Read every value below as a machine-learned estimate of what the stated method would give, not as a calculation or measurement. Some random noise has been added.

The predicted work of separation after relaxation for the CoAl(110)/Mo-terminated Mo$_{3}$Si(001) stack with 1.1e15 atoms/cm² of chlorine between the layers (remark: this method has passed no lab check, and failed one on pairs that react), using ML-predicted r2SCAN+rVV10, is about 1.1 J m⁻².
Density functional theory with ML-predicted r2SCAN puts the film-substrate work of separation (including relaxation, with the impurity remaining on the surface where it is more stable) for Na(110) on tetragonal zirconia-type ZrO$_{2}$(101) with hydrogen impurities at 5.3e14 cm⁻² where the two meet (remark: not checked against measurements) at about 0.9 J m⁻².
The table lists the ML-predicted HSE06 overall binding energy for a complex of one vacancy and one Al and three Be on adjoining lattice sites in diamond-cubic germanium (remark: all defects neutral) as 2.1 eV.
Estimated work of separation (relaxed, with the impurity staying on whichever surface gives the lower energy) for an interface holding 10.4 atoms of silicon per square nanometre between Pb(001) and Ti$_{2}$N(111) (remark: this method has passed no lab check, and failed one on pairs that react) (ML-predicted r2SCAN+rVV10): 0.6 J m⁻².
Here the binding energy (positive if they attract) (between neutral defects) for substitutional Cl on the O site complexed with the Ti interstitial in rutile germanium dioxide (No. 136) is given by ML-predicted HSE06 as about -0.9 eV.
For a system consisting of S incorporated on the As sublattice next to Ni incorporated on the Al sublattice (SAs–NiAl) in aluminium arsenide, the ML-predicted HSE06 complex binding energy (neutral pair from neutral constituents, energy released on pairing) is 1.10 eV.
System: the Fe-Zr pair (Fe$_{\mathrm{i}}$–Zr$_{\mathrm{i}}$) in zinc-blende SiGe (ordered mixed crystal); functional: ML-predicted HSE06; binding energy (positive if they attract) (between neutral defects): 1.6 eV.
Checked the ML-predicted HSE06 overall binding energy for a monovacancy with one Se and one As substituted in its first shell in germanium (Ge) (remark: all defects neutral) and got 3.5 eV.
The ML-predicted r2SCAN segregation energy for antimony on a host lattice site at the interface of Ti$_{3}$Pt$_{5}$ (relaxed from COD 1522192) on Si(111) (remark: an idealized interface) is about -0.5 eV.
Our ML-predicted HSE06 estimate of the neutral-interstitial binding energy for an extra tantalum atom between lattice sites added to a vacancy decorated with one Be on adjacent substitutional sites in diamond cubic Si (Fd-3m, no. 227) is 3.30 eV.
Our ML-predicted HSE06 estimate of the E_bind (neutral pair from neutral constituents, positive means attraction) for a substitutional vanadium dopant adjacent to a substitutional niobium dopant in diamond cubic silicon is 2.3 eV.
The ML-predicted r2SCAN number for the segregation energy (minimum dopant energy over interface sites minus its energy within the semiconductor) of a single aluminum atom replacing Si at the interface of ScNiSi on Si(100) (remark: an idealized interface) is about -1.2 eV.
In ML-predicted HSE06, the interstitial trapping energy (energy before capture minus energy after, neutral charge states throughout) associated with a monovacancy with one Al substituted in its first shell in diamond-cubic germanium with a single vanadium interstitial attached is about 2.34 eV.
The interfacial segregation energy (energy at the preferred interface site, taking the semiconductor interior as zero) obtained with ML-predicted r2SCAN for a single germanium atom replacing Si in the interfacial region of ScPt$_{3}$/Si(111) (remark: an idealized interface) is 0.1 eV.
For the film-substrate work of separation (including relaxation, with the impurity remaining on the surface where it is more stable) of the RuAl(110)/YOF(0001) interface after the addition of hydrogen at a dose of 4.0e14 cm^-2 (remark: this method failed a lab check: a work of adhesion's change between two substrates), ML-predicted r2SCAN+rVV10 yields about 0.3 J m⁻².
